Estimates from a network trained on simulations for materials that may not exist (not simulated directly).

At the ML-r2SCAN with HSE06's shift level, amorphous Ge38Si19Sb3Se40 (remark: a learned potential made the glass; this method failed a lab check) shows an estimated optical gap E_opt from Tauc extrapolation of 0.91 eV. According to ML-r2SCAN+rVV10, Ba18BePd3Au5 [P213] has a modulus of rigidity of 7.3 GPa. According to ML-DFT-r2SCAN, monoclinic SrMg₅O₆ [#12] has an estimated Eg of 4.36 eV. According to ML-r2SCAN+rVV10, cubic InAs(110) grown on CdIn₂O₄(010) (Pnma) (remark: this method failed a lab check) has a W_sep of 1.23 J/m2. At the ML-r2SCAN+rVV10 level, CsCl-type LiTl(100) grown on cubic Rb₂Se(110) (remark: this method failed a lab check) shows a W_sep of 0.59 J/m2. At the ML-r2SCAN+rVV10 level, I41/a SrMoO4(101) on Cmcm BaZnOS(110), fit 2 (remark: this method failed a lab check) shows a W_sep of 0.99 J/m2. At the ML-DFT-r2SCAN level, a single Cu ↔ In site swap in tetragonal Sc₂Cu₂In [#136] (charge: 0) shows an E_f (close antisite pair) of 1.46 eV. At the ML-DFT-r2SCAN level, monoclinic La₂(NH₃)₂C₂ [#12] (remark: without LO-TO splitting) shows a top zone-centre optical mode of 3306 1/cm. At the ML-r2SCAN+U and HSE06 level, orthorhombic La₂S₂O₇ [#58] shows a static εr of 13.6. At the ML-r2SCAN with hybrid band edges level, a-Al₀.₇Tm₀.₃O₁.₅/3C-SiC (remark: a learned potential made the glass; this method failed a lab check; 4f levels left out) shows a conduction-band offset ΔEc (insulator relative to the semiconductor) of 2.74 eV. At the ML-DFT-r2SCAN level, orthorhombic SrCu₂Mn₅ [#71] shows a plasma energy ħω_p of 2.63 eV. At the ML-DFT-r2SCAN level, (Ca,Dy)Ox-inserted amorphous SiO₂/HfO₂ (inserted cations: 75% Ca, 25% Dy) (remark: a learned potential made the glass; this method failed a lab check; the HfO2 is largely crystalline) shows a threshold voltage shift of -0.770 V.